{"formula": "barium tin molybdenum oxide (Ba10Sn9Mo6O43)", "sg": "C2/c", "xc": "ML-r2SCAN+U", "bulk modulus B_0 [GPa]": 172}